These calculated values have been blurred a little, so none is exact.

The approximate HSE result for the Eb (neutral defects, positive = bound) of Al on Ge's site next to F on O's site in alpha-quartz GeO2 (P3121) is about 5.04 eV.
Property: p-type SBH; system: the ZrN(100) [Fm-3m]/ZrSiO4(110) [I41/amd] interface (remark: this method failed a lab check: a barrier's change between two metals on one substrate); approximate r2SCAN+rVV10 with HSE06 band edges value: about 4.86 eV.
Note that the approximate HSE06 + SOC conduction band lineup (Zn0.5Cd0.5Se measured from Zn0.0625Mg0.9375S0.5625Se0.4375) for the Zn0.0625Mg0.9375S0.5625Se0.4375/ZnCdSe (50% Zn) heterojunction (substrate: InP(001)) is -1.13 eV.
For In in place of Al or Ga at the interface of Al0.25Ga0.75N on GaN(0001) (2.85×10¹⁴ per cm²), approximate r²SCAN gives the change in the band offsets of Al0.25Ga0.75N relative to GaN as about -0.1 eV.
